## Fe(110) bonded to MgO(001) (rock salt structure)
ML-r2SCAN+rVV10 results
remark: this method failed a lab check
ideal work of separation (W_sep): 0.95 J/m2

## KHg4Sb6P (space group Amm2)
ML-r2SCAN+rVV10 results
remark: without LO-TO splitting
maximum zone-center phonon frequency (no LO-TO splitting): 332 cm-1